Yes — the room-temperature ML-estimated lattice constant c of trigonal Cu$_{2}$AlB$_{5}$H$_{38}$N$_{6}$ (space group P-3c1) is 8.95 angstroms.

Lab notebook, p. 12: hexagonal V$_{2}$K$_{3}$Br$_{9}$ (P6$_{3}$/mmc), ML-estimated c lattice parameter = 18.66 Å